Formula; Space group; System; Functional; Result
Na3Ni2TaO6; C2/m, no. 12; -; ML-r2SCAN shifted to the HSE06 gap; refractive index at 589 nm 1.94
Ti5Pt2C3; R-3m, no. 166; -; ML-r2SCAN meta-GGA; resistivity times mean free path along best axis 10.0 ×10⁻¹⁶ Ω m²
Cu2NiO3; P2/c; Mg on Cu's site; ML-r2SCAN, against HSE06's band edges; defect's deepest level, from the nearer band edge 0.66 eV
I4/mmm Pt2Si(100) on P63/mmc MoTe2(0001), fit 2; -; -; ML-r2SCAN+rVV10; interface dipole 0.86 eV